Surrogate-model predictions

Q: What does surrogate r2SCAN+rVV10 give for P63/mmc Zr(0001) on C2/m SrBi2O4(100) (remark: this method failed a lab check: work of separation)?
A: The ideal work of separation (W_sep) is 2.17 J m⁻².

Task: estimate the surrogate r2SCAN+rVV10 result for the tetragonal titanium hydride (112)/hexagonal Pd2Ge(11-21) interface.
Answer: ideal work of separation (W_sep) 2.26 J m⁻²

Q: What does surrogate r2SCAN+rVV10 give for the orthorhombic platinum digermanide (010)/tetragonal tin(101) interface?
A: The ideal work of separation (W_sep) is 1.56 J m⁻².

Task: estimate the surrogate r2SCAN+rVV10 result for the monoclinic Nb2Se(100)/CsCl-type TbMg(110) interface.
Answer: ideal work of separation (W_sep) 2 J m⁻²